Recall that the ML-estimated bulk modulus of Ce2F12H12MgNa2O6 is 33.7 GPa.
Slide 4: NdFeAsO0.92F0.08 at a glance
ML-estimated bulk modulus: 99 GPa
The ML-estimated bulk modulus of Mo6O8Sn is 116 GPa.
We take the ML-estimated bulk modulus of Mg0.73Fe0.27Se to be 58 GPa.